# Values estimated by a neural network for known or invented materials (not calculations)

| Formula | Space group | Theory | Mean electron mass [electron masses] |
|---|---|---|---|
| Sr3BaCdO5 | P3m1 | ML-HSE06 with spin-orbit coupling where it matters, over all directions | 0.46 |